Rough figures, taken from calculations and perturbed at random

A defect pair of Al substituting for Hf and Ta substituting for Hf in ordered Hf0.5Zr0.5O2 (Pc, monoclinic) (chemically ordered alloy) was studied in approximate HSE (remark: the host may rearrange around Al_Hf–Ta_Hf(+2); the host may rearrange around Al_Hf(+1)), where its binding energy (positive if they attract) (Fermi level at the host's own trapped hole's level) equals 0.32 eV.
Within approximate r²SCAN, Ti diffusing interstitially in hexagonal lanthanum oxide (P-3m1, trigonal) (q=+2, unpaired electrons: 2) (remark: The lowest form's or the saddle's largest moves, in the smaller cell and then in HSE06, add up to over 0.8 Å, so HSE06's value is less sure) is found to have a migration barrier (within the (0 0 1) plane) of 1.52 eV.
A vacancy of Mg next to interstitial H in MgO (Fm-3m) was studied in approximate HSE, where its binding energy (positive if they attract) (v_Mg(-2) + H_i(-1) → v_Mg–H_i(-3)) equals -0.37 eV.
A defect pair of Cl substituting for O and Ga substituting for Zr in monoclinic zirconia (P21/c, monoclinic) was studied in approximate HSE, where its binding energy (positive if they attract) (Cl_O(+1) + Ga_Zr(-1) → Cl_O–Ga_Zr(0)) equals 1.39 eV.
Sr on Hf's site next to Ta on Hf's site in monoclinic HfO2 (P21/c) was studied in approximate HSE (remark: the host may rearrange around Sr_Hf(0)), where its binding energy (positive if they attract) (between neutral defects) equals 3.2 eV.
A defect pair of Mg substituting for Al and N substituting for O in corundum (alumina) was studied in approximate HSE, where its binding energy (positive if they attract) (Mg_Al(-1) + N_O(+1) → Mg_Al–N_O(0)) equals 0.46 eV.
A defect pair of F substituting for O and a H interstitial in sinoite (disilicon dinitride oxide) was studied in approximate HSE (remark: the host may rearrange around F_O–H_i(0); the host may rearrange around F_O(0)), where its binding energy (positive if they attract) (between neutral defects) equals 3.62 eV.
Within approximate HSE, Br diffusing interstitially in zircon-type hafnium silicate (I41/amd, tetragonal) (q=+1) is found to have a migration barrier (along [0 0 1]) of 0.21 eV.
A defect pair of N substituting for O and a H interstitial in anatase titanium dioxide was studied in approximate HSE (remark: the host may rearrange around N_O–H_i(+8); N_O–H_i(+8) may not be converged; N_O–H_i(+6) may not be converged), where its transition level above valence band (+8/+6) equals 1.82 eV.
A defect pair of Sc substituting for Si and a vacancy on the C sublattice in 4H-silicon carbide (P63mc, hexagonal) was studied in approximate HSE, where its binding energy (positive if they attract) (Fermi level at the conduction band's bottom) equals 1.88 eV.
Within approximate r²SCAN, La diffusing interstitially in hexagonal boron nitride (P63/mmc, hexagonal) (q=+3) is found to have a migration barrier (within the (0 0 1) plane) of 0.18 eV.
Within approximate HSE, a defect pair of C substituting for N and a H interstitial in gallium nitride is found to have a binding energy (positive if they attract) (between neutral defects) of 3.86 eV.
Within approximate HSE, a defect pair of Ge substituting for Al and Ge substituting for Al in aluminum nitride is found to have a transition level above valence band (+2/0) of 4.24 eV.
Ar diffusing interstitially in rhombohedral yttrium oxyfluoride (R-3m, rhombohedral) (q=0) was studied in approximate r²SCAN, where its migration barrier (within the (0 0 1) plane) equals 0.45 eV.
Within approximate r²SCAN, B diffusing interstitially in gallium arsenide (q=-1) is found to have a migration barrier (in all three dimensions) of 0.99 eV.
Al on Si's site next to interstitial H in ZrSiO4 (I41/amd) was studied in approximate HSE, where its binding energy (positive if they attract) (Al_Si(-1) + H_i(-1) → Al_Si–H_i(-2)) equals -0.41 eV.